Estimated by a model fitted to DFT

4H-SiC, Ga on the Si sublattice next to a single N atom replacing Si; estimated HSE06; binding energy when E_F lies at the valence band's top: 0.52 eV
wurtzite GaN, Fe at a site normally held by Ga and Ag on the Ga sublattice side by side; ML-predicted HSE06; stabilization energy of the pair in Ag_Ga(-2) + Fe_Ga(0) → Ag_Ga–Fe_Ga(-2): 0.11 eV
baddeleyite-type HfO2, nearest-neighbour configuration of a single C interstitial and Fe at a site normally held by Hf; surrogate HSE06; energy lowering upon pairing, Fe_Hf(-1) + C_i(+4) → Fe_Hf–C_i(+3): 1.74 eV
α-Al2O3, nearest-neighbour configuration of substitutional Lu on the Al site and the Ti_Al substitutional defect; estimated HSE06; binding energy (positive if they attract) (Lu_Al(0) + Ti_Al(-1) + e⁻ → Lu_Al–Ti_Al(-2)): 0.34 eV